Approximate values from a learned model (not simulated directly):

When K₅VAtO₈ (Amm2, No. 38) is calculated with ML-r²SCAN, the splitting of the top two valence bands is 0.173 eV.
When K₄SrI₆ (P2/m, No. 10) is calculated with ML-r2SCAN+rVV10 shifted to the HSE06 gap, the coefficient of direct absorption for 589 nm light is 0.0 per μm.
When Ag₂As₂O₅F₂ (P6₃/mmc, No. 194) is calculated with ML-r2SCAN+SOC, the spin splitting ΔEVB is 0.00 meV.
We ran ML-r²SCAN on a-WBaFeNi (atomic ratio W:Ba:Fe:Ni = 57:25:14:4) (remark: a learned potential made the glass) and found that its average atomic coordination is 11.0.
We ran ML-r²SCAN on Ti₃VIn₂ (P3̄m1, No. 164) and found that its reflectance at 450 nm is 51.0 %.
We ran ML-r²SCAN on La₅Re₂Si₃N₃ (Pmmn, No. 59) and found that its reflectivity at the bottom of the spectral dip is 38.6 %.
When Si₁₂H₁₄AgF₆N₆Tl (C2/c, No. 15) is calculated with ML-r²SCAN, the bandgap (r2SCAN, SOC not included) is 3.25 eV.
When Fe₂H₁₀Cl₂N₂Pt (P4/mnc, No. 128) is calculated with ML-r2SCAN+rVV10 shifted to the HSE06 gap, the birefringence at a wavelength of 589 nm is 0.132.
When Sc3Ti4NbN8 (Pmmm) is calculated with ML-r²SCAN, the atomization energy per atom is 6.67 eV atom⁻¹.
We ran ML-r2SCAN with HSE06's shift on non-crystalline Sn–In–Ga–O (18.2 at.% Sn, 13.8 at.% In, 4.4 at.% Ga and 63.6 at.% O) (remark: a learned potential made the glass; this method failed a lab check) and found that its refractive index (633 nm) is 2.081.
When Cs6Au5I (C2/m) is calculated with ML-r2SCAN shifted to the HSE06 gap+SOC, the birefringence at a wavelength of 589 nm is 0.0061.
When NaClO₄ (F4̄3m, No. 216) is calculated with ML-r²SCAN, the gap to the next-higher conduction band is 2.12 eV.
We ran ML-r²SCAN on K₂CdAu₄Te₄ (Ibam, No. 72) and found that its ωLO,max is 193 cm^-1.
We ran ML-r²SCAN on Y₃Zn₄P₄ (Immm, No. 71) and found that its interband ε2 at 1.5 eV is 13.9.
When Ba₂ZnSO₆ (Cc, No. 9) (at 300 kelvin) is calculated with ML-r²SCAN, the frequency below which phonons contribute 90% of κL is 160 cm^-1.
When Gd₄Sn₃ (I4̄3d, No. 220) is calculated with ML-r²SCAN, the interband ε2 at 0.5 eV is 24.9.
When BaNiPdSi₂ (I4̄m2, No. 119) is calculated with ML-r²SCAN, the plasma frequency along the direction where it is lowest is 3.82 eV.
When Fe₂PtAl₃ (P6/mmm, No. 191) is calculated with ML-r²SCAN, the reflectance at 633 nm is 54.0 %.
When RbBaH₂Br (P4/mmm, No. 123) is calculated with ML-r²SCAN, the splitting of the top two valence bands is 1.174 eV.
When Sr₃V₅O₁₂ (I4₁/acd, No. 142) (at 300 kelvin) is calculated with ML-r2SCAN+U, the median mean free path Λ of thermal energy carriers is 23.8 nm.
We ran ML-r2SCAN+U on NaMn(SO₄)F (C2/c, No. 15) and found that its mean atomic volume is 12.4 Å³ per atom.
We ran ML-r2SCAN+rVV10 on Mg₂HgGeTeSe₃ (Cm, No. 8) (at 300 kelvin) and found that its frequency below which phonons contribute 90% of κL is 98 cm^-1.
We ran ML-r²SCAN on BaCuGaGe₂ (I4̄m2, No. 119) and found that its bulk resistivity × electron mean free path is 37.8 ×10⁻¹⁶ Ω m².
When a neutral O vacancy (VO) in Cu₁₃Ta₃Ca₉O₃₆ (P1, No. 1) is calculated with ML-r²SCAN, the vacancy-induced change in total magnetic moment is 0.018 μB.